Y14Al3ZnFe4 (Cmcm, orthorhombic) by ML-r2SCAN meta-GGA => interband ε2 at 0.5 eV 56
Sb3InCd8 (P3m1) by ML-r2SCAN meta-GGA => interband ε2 at 0.5 eV 48
U2Ta4Nb2N9 (P-62m, hexagonal) by ML-r2SCAN meta-GGA => interband ε2 at 0.5 eV 21.4
La5AuSn2 (Pbam) by ML-r2SCAN meta-GGA => interband ε2 at 0.5 eV 56
Mn15Tl4In2Fe6Ru3 (Pm, monoclinic) by ML-r2SCAN meta-GGA => interband ε2 at 0.5 eV 68
Hf2Ni5Ge (Cmcm, orthorhombic) by ML-r2SCAN meta-GGA => interband ε2 at 0.5 eV 74
Mg4Al7Ni7 (P4/mmm, tetragonal) by ML-r2SCAN meta-GGA => interband ε2 at 0.5 eV 94
NbZn3Pd3 (R-3m) by ML-r2SCAN meta-GGA => interband ε2 at 0.5 eV 61
Ca3RhSn8 (R3m, rhombohedral) by ML-r2SCAN meta-GGA => interband ε2 at 0.5 eV 113
Zr3Ag3C (Fd-3m) by ML-r2SCAN meta-GGA => interband ε2 at 0.5 eV 71
Ir4Al3 (R-3) by ML-r2SCAN meta-GGA => interband ε2 at 0.5 eV 62
CaAg2Sb2 (Cmcm, orthorhombic) by ML-r2SCAN meta-GGA => interband ε2 at 0.5 eV 69
Ba8Sc3Fe3Ag2O24 (P-1) by ML-r2SCAN meta-GGA => interband ε2 at 0.5 eV 7.1
Fe3Ir4Ga (R-3m, rhombohedral) by ML-r2SCAN meta-GGA => interband ε2 at 0.5 eV 24.1
Y6RhSn2 (P-62m, hexagonal) by ML-r2SCAN meta-GGA => interband ε2 at 0.5 eV 46
TaRh6Nb5 (I-4m2) by ML-r2SCAN meta-GGA => interband ε2 at 0.5 eV 84